junction between In0.6875Al0.125Ga0.1875As and Ga0.125Al0.875Sb (substrate: InAs(110)) by ML-HSE06+SOC (remark: this method failed a lab check) => band offset CBM(second layer) − CBM(first layer) 1.24 eV